Estimated by a model fitted to DFT

Formula, Functional, Remark, Ideal work of separation [J m-2]
rutile IrO2 (110) on cubic FeRh (100), ML-predicted r2SCAN+rVV10, -, 4.52
fcc Ac (100) on tetragonal WO3 (001), ML-predicted r2SCAN+rVV10, this method failed a lab check: work of separation, 3.25
Fm-3m PaN(111) on Fm-3m LaSb(100), ML-predicted r2SCAN+rVV10, -, 1.75
P63/mmc WSe2(0001) on P4/nmm NdSF(001), ML-predicted r2SCAN+rVV10, -, 0.3
tetragonal CdSnP2 (110) on tetragonal PrSF (001), ML-predicted r2SCAN+rVV10, -, 0.62
body-centered tetragonal In (001) on C15 MgCu2 (110), ML-predicted r2SCAN+rVV10, -, 2.22
cubic HoTl (111) on rhombohedral RbLaSe2 (0001), ML-predicted r2SCAN+rVV10, this method failed a lab check: work of separation, 0.54
tetragonal Th2N2Te (101) on tetragonal Ga2Te5 (100), ML-predicted r2SCAN+rVV10, -, 0.59
NiAs-type RhTe (10-10) on cubic Fe (100), ML-predicted r2SCAN+rVV10, -, 2.04
body-centered tetragonal In (101) on MoSi2-type TaNi2 (110), ML-predicted r2SCAN+rVV10, -, 2.6
orthorhombic Ru2Si (001) on hexagonal Hf2S (10-12), ML-predicted r2SCAN+rVV10, -, 4.3
CsCl-type LiTl (110) on tetragonal MoO2 (101), ML-predicted r2SCAN+rVV10, -, 1.92
cubic ScS (100) on hexagonal Dy (10-10), ML-predicted r2SCAN+rVV10, -, 1.37
orthorhombic BaZnF4 (010) on monoclinic Ga2O3 (100), ML-predicted r2SCAN+rVV10, -, 0.66
La (111)/LiF (110) (rock salt structure) stack, ML-predicted r2SCAN+rVV10, this method failed a lab check: a work of adhesion's change between two substrates, 0.69
L10 NbIr (101) on β-Ba2TiO4 (001), ML-predicted r2SCAN+rVV10, this method failed a lab check: work of separation, 1.3
C15 LuIr2 (110) on CsCl-type PrHg (110), ML-predicted r2SCAN+rVV10, -, 3.45
C15 LuIr2 (110) on rhombohedral LaAlO3 (11-20), ML-predicted r2SCAN+rVV10, this method failed a lab check: work of separation, 1.9
α-MoB (001) on cubic ZnFe2O4 (100), ML-predicted r2SCAN+rVV10, this method failed a lab check: work of separation, 2.35
cubic Nb3Sn (110) on tetragonal CuGaS2 (110), ML-predicted r2SCAN+rVV10, this method failed a lab check: work of separation, 3.11
tetragonal Sn (100) on cubic ScAs (100), ML-predicted r2SCAN+rVV10, -, 0.85
hexagonal Ti (10-10) on rutile RuO2 (101), ML-predicted r2SCAN+rVV10, -, 7.23
orthorhombic Ag2SiO3 (001) on cubic ZrO2 (111), ML-predicted r2SCAN+rVV10, -, 0.62
P212121 BaGeO3(001) on I4122 CdAs2(110), ML-predicted r2SCAN+rVV10, -, 0.8